Calculated results with some random noise added

We ran approximate hybrid DFT (HSE06) on the H_i–Ge_La pair in A-lanthanum(III) oxide and found that its binding energy (positive if they attract) (Fermi level at mid-gap) is 0.78 eV. When Li on Zn's site next to a vacancy of In in InGaZnO4 in P2/m (an ordered alloy) is calculated with approximate hybrid DFT (HSE06) (remark: Li_Zn–v_In(+1) can rearrange into a lower defect; the host may rearrange around Li_Zn–v_In(+1); a lower state of Li_Zn–v_In(+1) may be missing; Li_Zn–v_In can rearrange into a lower defect; the host may rearrange around v_In(0)), the binding energy (positive if they attract) (Li_Zn(+1) + v_In(0) → Li_Zn–v_In(+1)) is 1.08 eV.